Rough figures, taken from calculations and perturbed at random

compound & symmetry & system & theory & result \\
\hline
Ni & Fm-3m & Pt migration by the vacancy mechanism, fcc, on Ni's site, paired with a vacancy of Ni & approximate r2SCAN & 3D migration barrier 1.43 eV \\
W & - & vacancy-assisted diffusion of substitutional Si on W sites & approximate r2SCAN & 3D migration barrier 1.93 eV \\
orthorhombic Si2N2O & Cmc2_1, no. 36 & H interstitial migration, +1 charge state & approximate HSE06 & E_mig along [0 0 1] 1.47 eV \\
Ge & Fd-3m & Mn migration by the interstitial mechanism, diamond-cubic, charge +2, unpaired electrons: 5 & approximate r2SCAN & 3D migration barrier 0.4 eV \\